Estimated by a model fitted to DFT

crystal	functional	remark	interfacial work of separation [J/m2]
P-3m1 SrMg2Sb2(0001) on P63mc CdS(0001)B	ML-estimated r2SCAN+rVV10	-	1.02
tetragonal MoO2(100) with a monoclinic CuAl(10-1) overlayer	ML-estimated r2SCAN+rVV10	-	1.78
orthorhombic Nb2C(100) with a hexagonal Re(0001) overlayer	ML-estimated r2SCAN+rVV10	-	3.96
rhombohedral AlF3(11-20) with an orthorhombic FeP2(010) overlayer	ML-estimated r2SCAN+rVV10	-	0.49
P4/mmm CoPt(101) on Cmcm LaRh(010)	ML-estimated r2SCAN+rVV10	-	2.8
rhombohedral Bi(01-12) with an orthorhombic AuSn4(001) overlayer	ML-estimated r2SCAN+rVV10	-	0.75
413 MAX phase AlTi4N3(0001) with a monoclinic Pd7Se2(100) overlayer	ML-estimated r2SCAN+rVV10	-	4.45
tetragonal BPO4(100) with a δ-NbN(100) overlayer	ML-estimated r2SCAN+rVV10	this method failed a lab check: work of separation	0.71
Pm-3m Ni3Ge(100) on P-3m1 PtTe2(0001)	ML-estimated r2SCAN+rVV10	-	2.48
Fm-3m VN(100) on I-43m Ca4Al6O13(100)	ML-estimated r2SCAN+rVV10	this method failed a lab check: work of separation	0.91
rhombohedral B6As(10-11) with a rhombohedral TlBiS2(10-14) overlayer	ML-estimated r2SCAN+rVV10	-	1.4
Pm-3m LaZn(110) on Cmc21 Ge2ON2(100)	ML-estimated r2SCAN+rVV10	this method failed a lab check: work of separation	3.52